Values estimated by a neural network for real and hypothetical materials

compound & symmetry & system & theory & result \\
\hline
hexagonal GaPtNiSc & No. 187 & (10-11) facet & an ML model of the study of adsorption in HSE06+D4 (starting from r²SCAN's structures) & adsorption energy of H by HSE06+D4 -0.8 eV \\
trigonal WSn$_3$Pd$_2$ & No. 164 & (0001) facet & ML-r2SCAN & adsorption energy of O by r2SCAN 0.8 eV \\
monoclinic Ir$_2$Y$_2$Si & No. 15 & (1 1 -1) facet & ML-BEEF-vdW, on RPBE's structures & adsorption energy of O by BEEF-vdW -2.2 eV \\
trigonal CoO$_2$ & No. 162 & (0001) facet & ML-RPBE & adsorption energy of H by RPBE -1.1 eV \\